Estimates for ideal, clean interfaces

R-3m LiPb(11-20) on Fm-3m PbF2(111) by ML-estimated r²SCAN+rVV10 (remark: this method failed a lab check: work of separation) -> interface separation energy 0.82 J/m²
cubic TbHg (110)/hexagonal NbB2 (10-11) interface by ML-estimated r²SCAN+rVV10 -> interface separation energy 2.5 J/m²
Pm-3m CoAl(110) on P4132 Nb3Al2C(110) by ML-estimated r²SCAN+rVV10 -> interface separation energy 3.48 J/m²
cubic ScF3 (110)/hexagonal InGaO3 (11-20) interface by ML-estimated r²SCAN+rVV10 -> interface separation energy 1.18 J/m²
P-6m2 LiPd(10-11) on Fm-3m TbAs(100) by ML-estimated r²SCAN+rVV10 -> interface separation energy 1.75 J/m²
Cmcm TaB(010) on P63mc CdS(11-20) by ML-estimated r²SCAN+rVV10 (remark: this method failed a lab check: work of separation) -> interface separation energy 2.31 J/m²
fcc Au (100)/tetragonal La2O2Te (103) interface by ML-estimated r²SCAN+rVV10 (remark: this method failed a lab check: work of separation) -> interface separation energy 1.1 J/m²
orthorhombic ScGe2 (010)/B2 TbMg (110) interface by ML-estimated r²SCAN+rVV10 -> interface separation energy 2.27 J/m²